Compound, Symmetry, System, Method, Electron affinity [eV]
(1 1 0)-oriented BaGeSiTe4 surface, "P2_1/m, monoclinic", from the bulk band edges, ML-r²SCAN+rVV10, 3.8
Rb3AuS2, R-3c, "(10-11) surface, from the bulk band edges", ML-r²SCAN, 0.7